{"compound": "Pm-3m TbZn(110)/P63/mmc BaNiO3(10-10) contact", "method": "ML-r2SCAN+rVV10 with HSE06 band edges", "remark": "this method failed a lab check; 4f levels left out", "Schottky barrier to the valence band [eV]": 2.73}
{"compound": "P63/mmc La(0001)/I41/amd HfSiO4(110) contact", "method": "ML-r2SCAN+rVV10 with HSE06 band edges", "remark": "this method failed a lab check", "Schottky barrier to the valence band [eV]": 5.63}
{"compound": "R3m NiS(10-11)/R-3 ZnPtF6(11-20) contact, fit 2", "method": "ML-r2SCAN+rVV10 with HSE06 band edges", "remark": "this method failed a lab check", "Schottky barrier to the valence band [eV]": 3.33}
{"compound": "P-6m2 MoP(0001)/P21/m V2O5(001) contact", "method": "ML-r2SCAN+rVV10 with HSE06 band edges", "remark": "this method failed a lab check", "Schottky barrier to the valence band [eV]": 2.52}
{"compound": "P63/mmc Zr(10-11) on Fm-3m ZrO2(110)", "method": "ML-r2SCAN+rVV10 with HSE06 band edges", "remark": "this method failed a lab check", "Schottky barrier to the valence band [eV]": 4.37}
{"compound": "P63/mmc Mg(10-11)/P-3m1 La2O2Se(01-11) contact", "method": "ML-r2SCAN+rVV10 with HSE06 band edges", "remark": "this method failed a lab check", "Schottky barrier to the valence band [eV]": 2.52}
{"compound": "Im-3m Li(100)/P31c Si3N4(10-10) contact", "method": "ML-r2SCAN+rVV10 with HSE06 band edges", "remark": "this method failed a lab check", "Schottky barrier to the valence band [eV]": 3.06}
{"compound": "Im-3m Mo(110)/F-43m AlAs(111)A contact, fit 2", "method": "ML-r2SCAN+rVV10 with HSE06 band edges", "remark": "this method failed a lab check", "Schottky barrier to the valence band [eV]": 1.12}